Calculated results with some random noise added

Compound & Space group & System & Method & Remark & Result \\
\hline
4H-SiC & - & germanium-for-silicon substitution adjacent to an arsenic-for-silicon substitution & approximate HSE06 & - & binding energy (positive if they attract) (As_Si(+1) + Ge_Si(0) → As_Si–Ge_Si(+1)) -0.21 eV \\
wurtzite GaN & - & gallium vacancy adjacent to a calcium-for-gallium substitution & approximate HSE06 & the host may rearrange around Ca_Ga–v_Ga(-1); Ca_Ga–v_Ga can rearrange into a lower defect & transition level below conduction band (-1/-3) 0.47 eV \\
cubic In$_{2}$O$_{3}$ & - & carbon-for-oxygen substitution adjacent to a carbon-for-oxygen substitution & approximate HSE06 & a level of C_O–C_O may be missing & binding energy (positive if they attract) (C_O(+2) + C_O(+2) → C_O–C_O(+4)) 2.6 eV \\
wurtzite AlN & - & diffusion of interstitial hafnium, net charge +4 & approximate r2SCAN & In r2SCAN a form with the displaced host atom further from the guest, or the host further rearranged, lies up to 0.6 eV below the lowest compact form & migration barrier (within the (0 0 1) plane) 1.84 eV \\
HfO2 & Pca21 & C on O's site next to F on O's site & approximate HSE06 & - & binding energy (positive if they attract) (C_O(+3) + F_O(+1) → C_O–F_O(+4)) -0.25 eV \\
beta-Ga2O3 & C2/m & Be on Ga's site next to Zr on Ga's site & approximate HSE06 & - & binding energy (positive if they attract) (Be_Ga(0) + Zr_Ga(+1) → Be_Ga–Zr_Ga(+1)) -0.07 eV \\
Al2O3 & R-3c & F migration by the interstitial mechanism, corundum, charge +1 & approximate r2SCAN & At the highest saddle the closed shell isn't the lowest electronic state & migration barrier (within the (0 0 1) plane) 2.11 eV \\
rhombohedral YOF & - & calcium–vacancy pair moving on the yttrium sublattice, net charge -4 & approximate r2SCAN & The guest and the vacancy have formal charges of one sign, so they may repel, and be kept together only by the definition & migration barrier (within the (0 0 1) plane) 3.34 eV \\
zinc-blende ZnTe & - & hydrogen in an interstitial position adjacent to a chlorine-for-tellurium substitution & approximate HSE06 & the host may rearrange around Cl_Te(-1) & binding energy (positive if they attract) (Fermi level at the conduction band's bottom) 0.15 eV \\
rock-salt MgO & - & diffusion of interstitial nickel, net charge 0 & approximate HSE06 & - & migration barrier (in all three dimensions) 0.85 eV \\
m-ZrO$_{2}$ & - & carbon-for-oxygen substitution adjacent to an aluminum-for-zirconium substitution & approximate HSE06 & - & transition level above valence band (+1/-3) 3.99 eV \\
HfZrO$_{4}$ & No. 7 & tantalum-for-hafnium substitution adjacent to a nitrogen-for-oxygen substitution, modeled as an ordered alloy & approximate HSE06 & - & transition level above valence band (0/-1) 4.4 eV \\
diamond-cubic Ge & No. 227 & fluorine in an interstitial position adjacent to sulfur at a substitutional site & approximate HSE06 & - & transition level below conduction band (+1/-1) -0.05 eV \\
rock-salt TaC & - & boron–vacancy pair moving on the carbon sublattice & approximate r2SCAN & - & migration barrier (in all three dimensions) 4.62 eV \\
A-La$_{2}$O$_{3}$ & - & zirconium-for-lanthanum substitution adjacent to a hafnium-for-lanthanum substitution & approximate HSE06 & - & binding energy (positive if they attract) (Hf_La(+1) + Zr_La(-1) → Hf_La–Zr_La(0)) 0.6 eV \\
bcc Ta & - & cobalt–vacancy pair moving on the tantalum sublattice & approximate r2SCAN & - & migration barrier (in all three dimensions) 1.92 eV \\
hafnon (HfSiO$_{4}$) & - & silicon on the hafnium site adjacent to a nitrogen-for-oxygen substitution & approximate HSE06 & - & transition level above valence band (-1/-2) 5.75 eV \\
CaF2 & Fm-3m & Cl migration by the vacancy mechanism, fluorite-type, on F's site, paired with a vacancy of F, charge +1 & approximate HSE06 & - & migration barrier (in all three dimensions) 0.39 eV \\
sinoite (Si$_{2}$N$_{2}$O) & - & nitrogen vacancy adjacent to oxygen on the nitrogen site & approximate HSE06 & v_N can rearrange into a lower defect & binding energy (positive if they attract) (O_N(+1) + v_N(-1) → O_N–v_N(0)) 2.05 eV \\